Q: What does ML-DFT-r2SCAN give for P dissolved in Pd at 550 K?
A: The Gibbs free energy of grain boundary segregation is -1.31 eV.

Q: What does ML-DFT-r2SCAN give for Zr dissolved in Mo at 750 K?
A: The Gibbs free energy of grain boundary segregation is -0.60 eV.

Q: What does ML-DFT-r2SCAN give for Ca dissolved in Pt at 550 K?
A: The Gibbs free energy of grain boundary segregation is -0.84 eV.

Task: estimate the ML-DFT-r2SCAN result for Ta dissolved in Pd at 500 K.
Answer: Gibbs free energy of grain boundary segregation -0.06 eV

Q: What does ML-DFT-r2SCAN give for Ru in Al at 500 K?
A: The Gibbs free energy of grain boundary segregation is -0.48 eV.

Q: What does ML-DFT-r2SCAN give for Mo in Ru at 750 K?
A: The Gibbs free energy of grain boundary segregation is -0.15 eV.

Task: estimate the ML-DFT-r2SCAN result for Tl dissolved in Mo at 450 K.
Answer: Gibbs free energy of grain boundary segregation -1.39 eV

Task: estimate the ML-DFT-r2SCAN result for Br dissolved in Cu at 550 K.
Answer: Gibbs free energy of grain boundary segregation -1.14 eV

Q: What does ML-DFT-r2SCAN give for Li in Au at 550 K?
A: The Gibbs free energy of grain boundary segregation is -0.08 eV.

Q: What does ML-DFT-r2SCAN give for Ga dissolved in Cu at 800 K?
A: The Gibbs free energy of grain boundary segregation is -0.22 eV.

Q: What does ML-DFT-r2SCAN give for Ru dissolved in Ti at 500 K?
A: The Gibbs free energy of grain boundary segregation is -0.54 eV.

Q: What does ML-DFT-r2SCAN give for Re in W at 450 K?
A: The Gibbs free energy of grain boundary segregation is -0.61 eV.